These calculated values have been blurred a little, so none is exact

When a single La atom replacing Hf as a nearest neighbour of Ba at a site normally held by Hf in monoclinic HfO2 is calculated with approximate HSE06 (remark: the host may rearrange around Ba_Hf–La_Hf(-1); the host may rearrange around Ba_Hf(0)), the binding energy for Ba_Hf(0) + La_Hf(-1) → Ba_Hf–La_Hf(-1) is 0.24 eV.
When the nearest-neighbour configuration of the V_O defect and Al occupying one Ge site in quartz-type GeO2 is calculated with approximate HSE06, the ε(0/-1) referenced to the valence band edge is 3.1 eV.
We ran approximate HSE06 on the Au_Si substitutional defect paired with substitutional Bi on the Si site at nearest-neighbour distance in diamond cubic Si [Fd-3m] and found that its binding energy for Au_Si(0) + Bi_Si(+1) → Au_Si–Bi_Si(+1) is 0.24 eV.
We ran approximate HSE06 on oxygen in place of one nitrogen atom next to zinc in place of one gallium atom in wurtzite GaN and found that its binding energy in the neutral charge state is 4.4 eV.
When La on Hf's site next to Si on Hf's site in HfZrO4 [Pc] (an ordered alloy) is calculated with approximate HSE06 (remark: the host may rearrange around La_Hf–Si_Hf(+1)), the binding energy (positive if they attract) (La_Hf(0) + Si_Hf(+1) → La_Hf–Si_Hf(+1)) is 0.34 eV.
We ran approximate HSE06 on Li on the Zn sublattice directly beside Sn occupying one Ga site in InGaZnO4 [P2/m] (an ordered alloy) and found that its binding energy evaluated at the valence band's top is -0.13 eV.
We ran approximate HSE06 on the nearest-neighbour configuration of As occupying one Ge site and C at a site normally held by Ge in diamond-cubic Ge [Fd-3m] and found that its 0/-1 ionization level above the VBM is 0.33 eV.
When B on C's site next to Cl on C's site in 4H-SiC is calculated with approximate HSE06, the binding energy of the neutral pair is 2.58 eV.
When an empty O lattice site paired with a vacant O site at nearest-neighbour distance in bixbyite Y2O3 is calculated with approximate HSE06, the binding energy (positive if they attract) (v_O(0) + v_O(0) → v_O–v_O(0)) is 0.13 eV.
When P on S's site next to Ti on Mo's site in bulk 2H-MoS2 is calculated with approximate HSE06, the stabilization energy of the pair in P_S(-1) + Ti_Mo(-1) → P_S–Ti_Mo(-2) is -0.79 eV.
When the Mo_W-V_Se complex in bulk 2H-WSe2 is calculated with approximate HSE06, the energy gain upon Mo_W(0) + v_Se(0) → Mo_W–v_Se(0) is -0.3 eV.
When the C_O-F_i complex in quartz (SiO2) [P3221] is calculated with approximate HSE06 (remark: C_O–F_i can rearrange into a lower defect; F_i can rearrange into a lower defect), the association energy for C_O(+2) + F_i(-1) → C_O–F_i(+1) is 4.87 eV.
We ran approximate HSE06 on gallium at an antimony site in zinc-blende GaSb (remark: Ga_Sb(0) may not be converged; Ga_Sb(-1) may not be converged) and found that its transition level below conduction band (0/-1) is 0.6 eV.
We ran approximate HSE06 on the V_In defect directly beside P occupying one In site in zinc-blende InP [F-43m] (remark: P_In–v_In can rearrange into a lower defect; v_In(0) can rearrange into a lower defect; the host may rearrange around v_In(0); v_In can rearrange into a lower defect) and found that its neutral binding energy is 2.21 eV.
When C on O's site next to Zr on Al's site in α-Al2O3 [R-3c] is calculated with approximate HSE06, the complex binding energy for total charge -1 is 2.39 eV.
We ran approximate r2SCAN on Re_Rh + V_Rh complex in Rh (fcc) and found that its diffusion barrier (in all three dimensions) is 3.07 eV.